Estimates, from a fitted model

# ML-estimated Debye temperature θ_D [K]; ML-estimated formation energy [eV atom⁻¹]; ML-estimated volume per atom [Å³]
Zr3RhTb: 199 -0.44 22.9
La3PBr14: 144 -1.69 33.5
YIr2Ge: 275 -0.80 17.20
Na2NiH6C4S4O3: 278 -0.57 14.36
Mn2Zr4N: 336 -0.67 16.87
Pt3In4La3: 203 -0.90 23.9
Pd3Re7: 414 -0.09 14.57
GdCuTe3Pb: 165 -0.82 29.0
EuSi4Ni9: 377 -0.54 12.53
CeSi12Os4: 485 -0.46 14.78
Pb0.6Sn0.2Se0.8Te0.4: 152 -0.41 29.5
In0.92Pd0.8525Ru0.0355Au0.192: 217 -0.52 17.97
PbBi1.16Sb0.84Te4: 160 -0.22 32.8
Ag2ZnO2: 215 -0.75 13.83
Fe2RbSr2 (I4/mmm, no. 139): 122 0.15 41.5
SrSi3: 414 -0.29 20.6
Zn8Cu4.95F0.05: 422 -0.14 13.37
NbC0.8Os0.2: 509 -0.58 12.21
EuAg5Sn: 183 -0.24 20.8
Ca3Nb2ZnO9: 479 -3.03 12.11
NiFe2GaSm: 303 -0.34 15.92
CsSi2As2: 216 -0.40 28.9
CoZrMg: 336 -0.22 17.99
SnCl4: 135 -1.07 31.7
AlCu2Fe (Fm-3m, no. 225): 367 -0.12 12.44
Mn0.8Co0.2: 440 -0.09 12.51
RhPO: 529 -1.45 12.20
Ni9Ga2Gd: 369 -0.34 12.62
CaHgO (P63mc): 221 -1.86 18.63
Pd4FeDy (Pbam, no. 55): 279 -0.59 16.16
La0.71Ru0.29: 157 -0.27 29.4
Pt7Hf3: 271 -1.06 16.50